Formula; Functional; Remark; Result
Ga2AsP with an a-La0.7B0.3O1.29N0.14 overlayer; ML-r²SCAN with hybrid band edges; "a learned potential made the glass; this method failed a lab check"; conduction band discontinuity (La0.7B0.3O1.29N0.14 relative to Ga2AsP) 1.68 eV
Si with an a-DyYO3 overlayer; ML-r²SCAN with hybrid band edges; "a learned potential made the glass; this method failed a lab check; 4f levels left out"; conduction band discontinuity (DyYO3 relative to Si) 1.56 eV
amorphous Ga0.8In0.2O1.29N0.14 on monolayer WS2; ML-r²SCAN with hybrid band edges; "a learned potential made the glass; this method failed a lab check"; conduction band discontinuity (Ga0.8In0.2O1.29N0.14 relative to WS2) -0.65 eV
1L MoTe2 with an a-In0.6Zr0.4O1.24N0.31 overlayer; ML-r²SCAN with hybrid band edges; "a learned potential made the glass; this method failed a lab check"; conduction band discontinuity (In0.6Zr0.4O1.24N0.31 relative to MoTe2) -0.07 eV
4H-SiC with an a-Y0.5Si0.5O1.5N0.17 overlayer; ML-r²SCAN with hybrid band edges; "a learned potential made the glass; this method failed a lab check"; conduction band discontinuity (Y0.5Si0.5O1.5N0.17 relative to 4H-SiC) 1.48 eV
Ge with an a-Mg0.8Ga0.2O1.1 overlayer; ML-r²SCAN with hybrid band edges; "a learned potential made the glass; this method failed a lab check"; conduction band discontinuity (Mg0.8Ga0.2O1.1 relative to Ge) 1.83 eV
1L MoS2 with an a-Hf0.8Ga0.2O1.9 overlayer; ML-r²SCAN with hybrid band edges; "a learned potential made the glass; this method failed a lab check"; conduction band discontinuity (Hf0.8Ga0.2O1.9 relative to MoS2) 2.09 eV
amorphous B0.8Hf0.2O1.37N0.15 on 4H-SiC; ML-r²SCAN with hybrid band edges; "a learned potential made the glass; this method failed a lab check"; conduction band discontinuity (B0.8Hf0.2O1.37N0.15 relative to 4H-SiC) 2.43 eV